These calculated values have been blurred a little, so none is exact.

System: the MoS2/WSeTe vdW heterojunction (remark: this method failed a lab check: barrier for holes); functional: approximate r2SCAN+rVV10 with HSE06 band edges; valence band offset ΔEv (positive if lower in MoS2): about 1.42 eV.
Evaluating the valence band offset ΔEv (positive if lower in WS2) for WS2 on In2Se3-tet (remark: this method failed a lab check: barrier for holes) with approximate r2SCAN+rVV10 with HSE06 band edges gives 0.1 eV.
According to approximate r2SCAN+rVV10 with HSE06 band edges, the valence band offset ΔEv (positive if lower in MoSSe) for MoSSe on MoSeTe (remark: this method failed a lab check: barrier for holes) equals about 0.27 eV.
What does approximate r2SCAN+rVV10 with HSE06 band edges give for the valence band offset ΔEv (positive if lower in SnS2) of the SnS2/WTeS vdW heterojunction (remark: this method failed a lab check: barrier for holes)? about 1.1 eV.
Based on approximate r2SCAN+rVV10 with HSE06 band edges, the valence band offset ΔEv (positive if lower in LaOBr) for the LaOBr/MoSi2N4 vdW heterojunction (remark: this method failed a lab check: barrier for holes) is estimated at 2.05 eV.
If you need the valence band offset ΔEv (positive if lower in CdCl2) for the CdCl2/MoSe2 vdW heterojunction (remark: this method failed a lab check: barrier for holes), approximate r2SCAN+rVV10 with HSE06 band edges gives 2.8 eV.
In approximate r2SCAN+rVV10 with HSE06 band edges, the valence band offset ΔEv (positive if lower in HgI2) associated with the HgI2/Mo0.75W0.25S2 vdW heterojunction (remark: this method failed a lab check: barrier for holes) is about 0.5 eV.
